Estimates for ideal, clean interfaces

When a film of Nb (100) [Im-3m] on FePd (101) [P4/mmm] is calculated with estimated r2SCAN+rVV10, the work of separation (WoS) is 3.74 J/m².
When Ta (110) on top of zircon-type YPO4 (100) is calculated with estimated r2SCAN+rVV10 (remark: this method failed a lab check: a work of adhesion's change between two substrates), the interfacial cleavage energy is 1.22 J/m².
When Nb (110) on top of pseudobrookite-type Ta3N5 (110) is calculated with estimated r2SCAN+rVV10 (remark: this method failed its lab check), the interfacial cleavage energy is 2.96 J/m².
We ran estimated r2SCAN+rVV10 on a film of NbSi2 (10-10) [P6_222] on V2O5 (001) [P2_1/m] (remark: this method failed a lab check: work of separation) and found that its work of separation (WoS) is 2.62 J/m².
When P213 RuSi(100) on Pm-3m Ca3BiN(110) is calculated with estimated r2SCAN+rVV10, the work of separation (WoS) is 1.64 J/m².
We ran estimated r2SCAN+rVV10 on a film of C (0001) [P6_3/mmc] on TiSi2 (111) [Fddd] and found that its work of separation (WoS) is 0.3 J/m².
We ran estimated r2SCAN+rVV10 on Fm-3m Ag(110) on Pm-3m Ti3AlN(110) and found that its work of separation (WoS) is 3.75 J/m².
When P4/nmm LaOCl(001) on C2/m SrBi2O4(100) is calculated with estimated r2SCAN+rVV10, the work of separation (WoS) is 0.23 J/m².
When a film of MoSi2 (001) [I4/mmm] on As (0001) [R-3m] is calculated with estimated r2SCAN+rVV10, the work of separation (WoS) is 0.97 J/m².
When a film of Ni3Sn4 (100) [C2/m] on CoGa (111) [Pm-3m] is calculated with estimated r2SCAN+rVV10, the work of separation (WoS) is 3.5 J/m².
When a film of RbF (100) [Fm-3m] on BaHBr (001) [P4/nmm] is calculated with estimated r2SCAN+rVV10, the work of separation (WoS) is 0.2 J/m².
When a film of Zr2Ni (110) [I4/mcm] on Sc2C (10-10) [P-3m1] is calculated with estimated r2SCAN+rVV10, the work of separation (WoS) is 2.67 J/m².